Properties predicted by machine learning for materials that may not exist (not simulated directly):

[ML-DFT (r2SCAN)] hexagonal Ca2Pd7Al12 [P-6, hexagonal]: elastic shear modulus = 38.2 GPa
[ML-HSE06 with spin–orbit coupling] Ga0.25Al0.75N–Al0.9375In0.0625N heterointerface, coherently strained to (10−10)-oriented GaN (remark: this method failed a lab check): E_c(In0.0625Al0.9375N) - E_c(Al0.75Ga0.25N) = 0.03 eV
[ML-r2SCAN+rVV10] monolayer MoSi2N4 on VN(100): rigid work of separation = 0.44 J/m2
[ML-r2SCAN+rVV10 on a learned potential's paths] cubic Cd3ZnS4 [P-43m, cubic], S hopping between interstitial positions, path: the easiest: migration barrier = 0.55 eV
[ML-r2SCAN+rVV10] P213 cobalt monosilicide (100)/P-3m1 CaZn2P2 (0001) (remark: this method failed a lab check): work of separation W_sep = 1.62 J/m2
[ML-DFT (r2SCAN)] a-Fe48Zr21Ti19P12 (remark: a learned potential made the glass): density (d) = 6.48 g/cm3
[ML-r2SCAN, quasi-harmonic to first order] orthorhombic Sc2Si [Pnma, orthorhombic]: direction-averaged linear expansion coefficient α_L(300 K) computed with the r2SCAN functional = 10.1 ppm/K
[ML-DFT (r2SCAN)] orthorhombic YIn4MnN6 [Pmc21, orthorhombic]: ΔH_f = -0.39 eV atom⁻¹
[ML-HSE06, on the structure from r2SCAN+U] monoclinic CrScO3(OH) [C2/c, monoclinic]: ε_inf = 4.15
[ML-DFT (r2SCAN)] K2MnCrN4 [P1]: estimated band gap E_g = 0.00 eV
[ML-DFT (r2SCAN)] largely disordered SnZr deposited on zirconia (remark: a learned potential made the glass; this method failed a lab check): gate electrode EWF = 3.70 eV
[ML-r2SCAN+rVV10] CdAgP2Se6 in bilayer form (remark: this method failed a lab check): ideal work of separation = 0.269 J/m2
[ML-DFT (r2SCAN)] orthorhombic TaVCr [Cmcm, orthorhombic], (110) face: work function = 4.09 eV
[ML-r2SCAN+rVV10 with HSE06 band edges] Fd-3m Fe3O4(100) on R-3m CaCN2(01-12) (remark: this method failed a lab check): n-type Schottky barrier height = 2.59 eV
[ML-DFT (r2SCAN)] tetragonal ZnNbN2 [P4/mmm, tetragonal], (Nb_Zn + Zn_Nb) defect complex, charge: 0: site-exchange energy for two neighboring atoms = 0.12 eV
[ML-DFT (r2SCAN)] monoclinic Ba(BrO3)2·H2O [C2/c, monoclinic]: elastic shear modulus = 15.3 GPa
[ML-r2SCAN+rVV10 with HSE06 band edges] scandium (0001) on spinel-type zinc aluminate (001): n-type Schottky barrier height = 1.33 eV
[ML-r2SCAN+rVV10] monoclinic K2Al2Sb3 [C2/m, monoclinic]: estimated band gap E_g = 0.37 eV
[ML-DFT (r2SCAN)] CrB12As6 [R-3], (0001) surface: surface energy = 0.60 J/m2
[ML-hybrid DFT (HSE06)] trigonal Li3TiCl3F6 [P-3m1, trigonal]: estimated band gap E_g = 2.71 eV
[ML-DFT (r2SCAN)] tetragonal NbPd4Au3 [I4/mmm, tetragonal], neutral V_Au center, μ_Au at the Au-rich limit: E_f = 0.91 eV
[ML-DFT (r2SCAN)] cubic Li5Ta4In6Ga5 [Fm-3m, cubic], (210) face: work function = 3.87 eV
[ML-DFT (r2SCAN)] tetragonal YbBi2O4I [P4/mmm, tetragonal]: B_0 = 74 GPa
[ML-r2SCAN+rVV10] orthorhombic Li2BiTbTe4 [Pmmn, orthorhombic]: CBM effective mass = 0.34 m0